Learned estimates of DFT results.

[ML-r2SCAN] hexagonal AsBi2 (space group P63/mmc): absorptance averaged over the solar spectrum in the opaque limit = 20 %
[ML-r²SCAN+U] triclinic CoCrIn2O6 (space group P1): separation between the lowest conduction band and the next one of the same spin = 0.3 eV
[ML-HSE06] BaSr2Sn5PbO18 (space group P2): predicted Eg^dir = 2.7 eV
[ML-r2SCAN] Pd3Sn2Sb2 (space group Amm2): rms band velocity at the Fermi level = 7.4 ×10⁵ m/s
[ML-HSE06] orthorhombic O6P2S (001) (space group P21212), from the bulk band edges: conduction band minimum below the vacuum level = 2.6 eV
[ML-r2SCAN] tetragonal LaRh6V (space group I4/mmm): elastic stiffness constant C44 = 99 GPa
[ML-HSE06] cubic Ba2CeO6Os (space group Fm-3m): refraction index = 2.5
[ML-r²SCAN shifted to the HSE06 gap] trigonal BiO9Pa2Rb3 (space group P-3m1): direct absorption edge (α = 10 μm⁻¹) = 3.8 eV
[ML-r²SCANh] Pb5Si3Ti2O15 (space group Cm): crystal density = 7.1 g/cm^3
[ML-r2SCAN] WTa2V (space group P4mm): optical reflectivity R at 633 nm = 55 %
[ML-r²SCAN shifted to the HSE06 gap] monoclinic Al3FO10Si3 (space group P21/c): direct absorption edge (α = 1 μm⁻¹) = 8.1 eV
[ML-r²SCAN shifted to the HSE06 gap] SrTi(BO3)2 (space group R-3): direct absorption edge (α = 1 μm⁻¹) = 4.8 eV
[ML-r²SCAN+rVV10] Pt(111) on Al-terminated Ti2AlC(0001) (remark: this method failed a lab check): work of adhesion Wad (at most 2γ_metal) = 4.4 J/m^2
[ML-r²SCAN+U shifted to the HSE06 gap] Ta2NiScO6 (space group Pc): theoretical maximum power conversion efficiency of a 0.5 μm thick solar cell from direct absorption = 26 %
[ML-r2SCAN] monoclinic ordered Au3In0.5Al1.5 (space group P21/m): lowest unscreened intraband plasma energy over electric-field directions = 4.8 eV
[ML-r2SCAN] AcBiNb2O8 (space group I-4m2): m*h,∥c = 2.7 m₀
[ML-r2SCAN] tetragonal Ir2MoTa (space group P4/mmm): maximum plasma frequency = 7.7 eV
[ML-r²SCAN+rVV10] hexagonal ordered VMo0.25W0.75Se4 (space group P-6m2), temp. 300 K: wavenumber below which vibrational modes carry 90% of the heat current = 114 1/cm
[ML-r2SCAN] LiMgAs (space group F-43m): effective g33 along the optimum direction = 9 mV m/N
[ML-r²SCAN+U] monoclinic CuO3Ta (space group Cm): highest magnetic moment on any atom = 0.8 Bohr magnetons
[ML-r2SCAN] Hf3IrPt2Ag3 (space group P63/m): cohesive energy with SOC = 5.5 eV/atom
[ML-r2SCAN] trigonal Lu4W3Y (space group P-3m1): interband imaginary permittivity ε″ at 0.75 eV = 42
[ML-r2SCAN] tetragonal Ag3Cu2Ga11Hf (001) (space group I41/amd): mean of the two principal surface stresses (tension positive) = 1.0 N/m
[ML-r²SCAN+rVV10] TlBiTe2(10-14) [R-3m] on a RuSi(100) [P213] substrate: interfacial dipole energy = -0.3 eV